# Estimates from a network trained on simulations for materials that may not exist (not calculations)

Crystal & Symmetry & Functional & Predicted E_g [eV] \\
\hline
Lu7O6F9 & No. 146 & ML-DFT-HSE06 & 6.7 \\
Ta12Bi4Te5S15 & No. 119 & ML-DFT-HSE06 & 0.0 \\